crystal  theory  remark  gate electrode EWF [eV]
Hf3Rh on amorphous SiO2  ML-r²SCAN  a learned potential made the glass; this method failed a lab check  3.70
crystalline Bi3Sn gate on ZrO2, interfacial oxygen 4.5 nm⁻²  ML-r²SCAN  a learned potential made the glass; this method failed a lab check  4.75
PtAu on amorphous HfO2  ML-r²SCAN  a learned potential made the glass; this method failed a lab check  5.06
LaV on amorphous SiO2  ML-r²SCAN  a learned potential made the glass; this method failed a lab check  3.05
crystalline Hf3ReN4 gate on Al2O3, interfacial oxygen 4.5 nm⁻²  ML-r²SCAN  a learned potential made the glass; this method failed a lab check  4.44
Ir3Sr gate on HfO2, interfacial oxygen 2 nm⁻²  ML-r²SCAN  a learned potential made the glass; this method failed a lab check  3.93
CuTc on amorphous ZrO2 with 4.5 O/nm² between them  ML-r²SCAN  a learned potential made the glass; this method failed a lab check  4.73
Zr3Ba gate on HfO2  ML-r²SCAN  a learned potential made the glass; this method failed a lab check  3.25
crystalline Mo3Mg gate on Al2O3, interfacial oxygen 7 nm⁻²  ML-r²SCAN  a learned potential made the glass; this method failed a lab check  4.04
In3Ni on amorphous SiO2  ML-r²SCAN  a learned potential made the glass; this method failed a lab check  4.08
Fe3W gate on HfO2  ML-r²SCAN  a learned potential made the glass; this method failed a lab check  4.10
crystalline Zr3HfO4 gate on ZrO2, interfacial oxygen 2 nm⁻²  ML-r²SCAN  a learned potential made the glass; this method failed a lab check  3.57
Re3Co gate on ZrO2  ML-r²SCAN  a learned potential made the glass; this method failed a lab check  4.31
crystalline Re3HfN4 gate on HfO2, interfacial oxygen 7 nm⁻²  ML-r²SCAN  a learned potential made the glass; this method failed a lab check  5.07
crystalline Ru gate on SiO2  ML-r²SCAN  a learned potential made the glass; this method failed a lab check  4.59
Ru3Sr on amorphous HfSiO4  ML-r²SCAN  a learned potential made the glass; this method failed a lab check  3.67
crystalline Tc3Al on amorphous HfO2  ML-r²SCAN  a learned potential made the glass; this method failed a lab check  4.20
IrV gate on HfO2  ML-r²SCAN  a learned potential made the glass; this method failed a lab check  4.17
W3N gate on ZrO2  ML-r²SCAN  a learned potential made the glass; this method failed a lab check  4.04
Hf3W gate on ZrO2  ML-r²SCAN  a learned potential made the glass; this method failed a lab check  3.69
Pb3W gate on Al2O3  ML-r²SCAN  a learned potential made the glass; this method failed a lab check  4.13
largely disordered AgPb gate on HfO2, interfacial oxygen 7 nm⁻²  ML-r²SCAN  a learned potential made the glass; this method failed a lab check  5.12
crystalline RhW on amorphous ZrO2 with 7 O/nm² between them  ML-r²SCAN  a learned potential made the glass; this method failed a lab check  5.05
CoW gate on HfO2, interfacial oxygen 2 nm⁻²  ML-r²SCAN  a learned potential made the glass; this method failed a lab check  4.35
crystalline IrNi gate on Al2O3  ML-r²SCAN  a learned potential made the glass; this method failed a lab check  5.13
crystalline HfNbC2 gate on Al2O3, interfacial oxygen 7 nm⁻²  ML-r²SCAN  a learned potential made the glass; this method failed a lab check  4.23
CrTi on amorphous ZrO2  ML-r²SCAN  a learned potential made the glass; this method failed a lab check  3.77
Lu3Si on amorphous HfO2  ML-r²SCAN  a learned potential made the glass; this method failed a lab check  3.30
VSi3 gate on ZrO2  ML-r²SCAN  a learned potential made the glass; this method failed a lab check  3.96
crystalline Ti3SiN4 gate on HfO2  ML-r²SCAN  a learned potential made the glass; this method failed a lab check  3.67
Rh3Mo gate on Al2O3  ML-r²SCAN  a learned potential made the glass; this method failed a lab check  4.63
ZrW gate on Al2O3  ML-r²SCAN  a learned potential made the glass; this method failed a lab check  3.68